Estimates, from a fitted model

# ML-estimated Young's modulus [GPa]; ML-estimated room-temperature thermal conductivity [W/m·K]; ML-estimated Debye temperature [kelvin]; ML-estimated atomic volume [Å³]
SiFeSb: 194 9 432 16.8
Ti₀.₅₄Ta₀.₂₂V₀.₂₂₅₆Co₀.₀₁₄₄C: 477 18 755 10.2
Tb₃S₄: 102 2.7 282 21
TaCu: 182 41 301 15.0
Ti₀.₄₃₂Nb₀.₁₀₈Ta₀.₂₂V₀.₂₄C: 491 19 749 10.4
N₃V₅: 362 24 668 10.1
Cd2.99Lu0.01Sb2: 34.5 0.9 146 28
Fe₁.₆₄Ge₂.₃₆N₀.₈₆: 199 7.0 428 12.8
GeGa₂: 81 36 288 19.8
Ru₂MgZr: 179 57 353 16.1
Zr₂Nb₈C₉N (Fm3̄m): 447 21 700 11.5
Ba0.42Ni4Sb11.38Sn0.62: 110 12 261 23
Hf₂CSb: 213 25 318 17.4
Ba₀.₉₂Ni₄Sb₃.₇Sn₈.₃: 104 20 259 23
SrFeSi (P4/nmm): 73 4.8 284 23
Nb₀.₉₄Zr₀.₀₆C₀.₉₆₄: 469 45 771 11.2
Fe1.7Ni0.3Co3Ga: 202 53 426 11.8
LaYb₂As₂: 82 1.6 214 27
Pr₂ZnGe₂: 120 8 309 23
Ti₃Ta₂C₃N₂: 475 28 657 10.5
CeTiV: 58 6.4 200 21
TeBi₀.₉₂Ga₀.₀₈: 45.9 0.68 148 33
Hf₁.₈₄Ni₂Sn₁.₁₆: 197 13 318 16.8
HfS₀.₀₆O₁.₉₄ (P4₂/mnm): 268 9 488 11.9
AlBMo₀.₂W₀.₈: 389 26 554 11.5
TiCu₅: 163 24 361 12.5
Ag₂S₀.₉₂Se₀.₀₈: 27.5 0.28 146 19.3
Y3Al2Pd6: 116 19 261 18.4
CuCdAlSe₃: 61 1.4 229 24
Ca4Ag3Ge20: 74 9 266 21
Lu₃TaO₇: 217 1.4 407 12.7
Ti₂Sn₀.₉₇Tl₀.₀₃C: 214 31 488 14.8